Calculated results with some random noise added

With approximate HSE06, we obtain for mobile interstitial Au [+1] in SiC (4H) a hopping barrier for long-range diffusion (within the (0 0 1) plane) of 1.02 eV. With approximate r2SCAN, we obtain for Pt_i in the +2 charge state in rhombohedral YOF (remark: In r2SCAN the search met a form with two or more host atoms on other elements' sites, 2.5 eV under the path's top; The r2SCAN search in 96 sites also met a path whose top is at only about 2.0 eV) a hopping barrier for long-range diffusion (within the (0 0 1) plane) of 3.2 eV. With approximate r2SCAN, we obtain for S migration by the interstitial mechanism in Si [Fd-3m] (diamond-cubic, charge 0) an activation energy for migration (in all three dimensions) of 1.51 eV. With approximate r2SCAN, we obtain for the 0 state of the interstitial Sn atom in SiO2 [P3221] (α-quartz) (remark: r2SCAN's barrier changed by +0.57 eV from the smaller supercell to the larger, so it may not be converged in the cell's size; The lowest form's or the saddle's largest moves, in the smaller cell and then in HSE06, add up to over 0.8 Å, so HSE06's value is less sure) an energy barrier for diffusion (excluding formation) (along [0 0 1]) of 1.08 eV. Calculations on C migration by the vacancy mechanism in Al2O3 [R-3c] (corundum, on O's site, paired with a vacancy of O, charge 0) with approximate r2SCAN yield a migration energy (in all three dimensions) of 2.41 eV. Calculations on mobile interstitial Si in charge state 0 in bulk 2H-WS2 with approximate r2SCAN yield a migration enthalpy (within the (0 0 1) plane) of 0.5 eV. With approximate r2SCAN, we obtain for In(i), q = +1 in Sc2O3 [Ia-3] (bixbyite) a migration barrier (in all three dimensions) of 1.3 eV. Calculations on Ti(La) diffusing via V(La) in charge state -2 in La2O3 (hexagonal) with approximate HSE06 yield a long-range migration barrier (within the (0 0 1) plane) of 1.34 eV. With approximate HSE06, we obtain for mobile interstitial Ga [+3] in zinc-blende InP a kinetic barrier to long-range diffusion (in all three dimensions) of 1.31 eV.